1. bcc Mo(111)/trigonal MgBr$_{2}$(0001) Schottky contact: ML-r2SCAN+rVV10 with HSE06 band edges (remark: this method failed a lab check) Schottky barrier to the conduction band 0.61 eV
2. TbCuP [Imm2], (110) surface: ML-r2SCAN surface formation energy 1.26 J m⁻²
3. interface between crystalline Hf$_{3}$TiC$_{4}$ and SiO$_{2}$: ML-r2SCAN (remark: a learned potential made the glass) work of adhesion W$_{ad}$ for rigid separation 1.02 J m⁻²
4. glassy Nb$_{0.61}$Ge$_{0.39}$O$_{2.3}$: ML-r2SCAN+rVV10 (remark: a learned potential made the glass) formation energy E$_{f}$ -2.43 eV/atom
5. Ga(010)–spinel-structured MgAl$_{2}$O$_{4}$(001) interface: ML-r2SCAN+rVV10 (remark: this method failed a lab check) interfacial work of separation 0.42 J m⁻²
6. Ta$_{4}$Mn$_{5}$SiTe$_{5}$S$_{6}$ [Cm, #8]: ML-r2SCAN modulus of elasticity in shear 21.8 GPa
7. Ag3BaS4 [I-42m]: ML-PBEsol bulk resistivity at room temperature 75 μΩ·cm
8. Mn3Te2S4 [P3m1]: ML-r2SCAN+rVV10 predicted band gap E$_{g}$ 0.00 eV